All values below are estimates from a machine-learned model of what the named method would give, not calculations or measurements. Some random noise has been added.

The defect-pair binding energy (all species neutral, positive for attraction) that surrogate HSE06 assigns to O at an interstitial site paired with an extra Au atom between lattice sites at nearest-neighbour distance in α-Al2O3 is about 0.9 eV.
We consider a film of Bi(0001) on anti-rutile-type Ti2N(101) with 1.57 ML of B at the interface (remark: this method has passed no lab check, and failed one on pairs that react), for which the surrogate r2SCAN+rVV10 work of separation after relaxation is 1.1 J/m².
For substitutional C on the Si site with substitutional Pt as its nearest neighbour in silicon, the surrogate HSE06 pair stabilization energy (energy saved by combining two neutral defects into a neutral complex) is 0.4 eV.
Note on a complex of substitutional Ca and Ba at a site normally held by Ge at nearest-neighbour separation in germanium (remark: all defects neutral): pair binding energy with surrogate HSE06 is 2.43 eV.
Estimated defect-pair binding energy for the 1NN complex of Hf at an interstitial site with a substitutional Ni atom in Ge (Fd-3m) (remark: all defects neutral) (surrogate HSE06): 2.3 eV.
The value we adopt for the surrogate r2SCAN dopant segregation energy of TaPt2 on Si(001) with a single Ag interstitial at the interface (remark: an idealized interface) is about -1.92 eV.
The bulk-to-interface transfer energy (dopant energy at the best interface site minus that in the semiconductor) obtained with surrogate r2SCAN for Ge on the Si sublattice located at the Si(001)/amorphous HfO2 boundary (remark: an idealized interface; a learned potential made the glass) is 0.1 eV.
For the interface between Bi(0001) and Sc-ended ScB2(0001) (aluminium diboride structure) containing P at 1.14 monolayer coverage (remark: this method has passed no lab check, and failed one on pairs that react), the work of separation at the surrogate r2SCAN+rVV10 level of theory is about 0.53 J/m2.
Surrogate HSE06 | a single P atom replacing O paired with substitutional Si on the O site at nearest-neighbour distance in GeO2 (P3121) | binding energy (neutral pair relative to its separate neutral parts, positive if bound) | 1.8 eV
Here the relaxed separation work (lower of the values for leaving the impurity on the film or on the substrate) for the Sb(0001)/B-ended aluminium diboride-type ZrB2(0001) junction incorporating 1.9e14 N atoms per square centimetre (remark: not checked against measurements) is given by surrogate r2SCAN as 0.62 J/m².
